# Output of a DFT surrogate for known or invented materials

Within ML-r2SCAN+rVV10, ordered Ba<sub>0.2</sub>Sr<sub>0.8</sub>O (I4/mmm, No. 139) is found to have a lattice vibrational free energy at 298 K of -5 meV atom⁻¹. TaScSm<sub>2</sub>O<sub>7</sub> (P-1, No. 2) was studied in ML-DFT (r2SCAN), where its lattice vibrational free energy at 298 K equals 33 meV atom⁻¹. CrNb<sub>3</sub>O<sub>9</sub> (R-3, No. 148) was studied in ML-r2SCAN+rVV10, where its lattice vibrational free energy at 298 K equals 46 meV atom⁻¹. Within ML-DFT (r2SCAN), CdSiAsP (Cc) is found to have a lattice vibrational free energy at 298 K of -4 meV atom⁻¹.